We used a machine-learned model to estimate what the named method would give for every value below; these are not calculations or measurements. Some random noise has been added.

The ML-estimated r2SCAN result for the segregation energy (energy change on moving the dopant from inside the semiconductor to its most stable interface site) of one P atom in place of a host Si atom at the junction of LaGe and SiGe(001) (remark: an idealized interface) is -0.9 eV.
For the relaxed interfacial work of separation for the In(101)/SrMoO3(110) (cubic perovskite structure) stack with 7.2 atoms/nm² of O between the layers (remark: not checked against measurements), the ML-estimated r2SCAN value is about 1.3 J/m2.
ML-estimated r2SCAN+rVV10 relaxed work of separation (impurity left on the energetically preferred surface) for an interface holding Ti at a dose of 1.1e15 cm^-2 between Bi(0001) and molybdenum disilicide-type MoSi2(110) (remark: this method has passed no lab check, and failed one on pairs that react): about 2.77 J/m2.
The short answer is that the ML-estimated HSE06 pair binding energy for substitutional Be on the Ge site and As at a site normally held by Ge in adjacent positions in the SiGe (F-43m) lattice (remark: all defects neutral) is about 1.3 eV.
According to ML-estimated HSE06, the binding energy (cost of moving the two defects far apart, all species neutral) for the 1NN complex of Sb on a host lattice site with a single Au interstitial in silicon equals 0.8 eV.
Next is Fe on the Ce sublattice and the Na_Ce substitutional defect on neighbouring sites in fluorite CeO2, where ML-estimated HSE06 puts the neutral binding energy (referenced to the two isolated neutral defects, positive if pairing is favoured) at 0.9 eV.
In the ML-estimated HSE06 description of SiGe (F-43m) containing one Ta atom in place of a host Ge atom and a single Cu interstitial as nearest neighbours, the neutral-pair binding energy (positive when the pair is more stable than its separate neutral parts) is about 0.81 eV.
Our ML-estimated r2SCAN estimate of the dopant segregation energy (best interface site relative to the semiconductor interior, negative if the interface is preferred) for S at a site normally held by Ge at the interface between C49-TiSi2 (C49) and Ge(111) (remark: an idealized interface) is about -3.9 eV.
If you need the neutral-pair binding energy (positive when the pair is more stable than its separate neutral parts) for a pair of adjacent defects in In0.5Ga0.5As, with In and Ga in alternate (001) planes (the real alloy is mostly random) comprising P occupying one As site and F at a site normally held by As, ML-estimated HSE06 gives 0.12 eV.
ML-estimated r2SCAN+rVV10 predicts the impurity-modified work of separation for Ta(110) on Sr-ended orthorhombic perovskite-type SrHfO3(101) with 1.4e15 Mg atoms per square centimetre between them (remark: this method failed a lab check: a work of adhesion's change between two substrates) to be about 1.1 J/m².
In ML-estimated HSE06, the pairing energy (isolated neutral defects minus neutral pair, positive if bound) associated with Li occupying one Si site next to the Si vacancy in 4H-SiC is 2.1 eV.
